Surrogate-model predictions

orthorhombic Sr3GeO(001)/cubic YN(100) junction by ML-predicted r2SCAN+rVV10 -> work of separation per unit area 0.6 J/m²
Ir(001) on a CuAl2-type Ta2Si(101) substrate by ML-predicted r2SCAN+rVV10 (remark: this method has passed no lab check, and failed one on pairs that react) -> interface separation energy 5.8 J/m²
cubic K2Se(110)/orthorhombic Ca3SiO(001) junction by ML-predicted r2SCAN+rVV10 -> work of separation per unit area 0.6 J/m²
orthorhombic K2PtS2(011)/cubic CaS(100) junction by ML-predicted r2SCAN+rVV10 -> work of separation per unit area 0.3 J/m²
TaN(10-11) [P-6m2]/orthorhombic Ru2Si(001) junction by ML-predicted r2SCAN+rVV10 -> work of separation per unit area 4.5 J/m²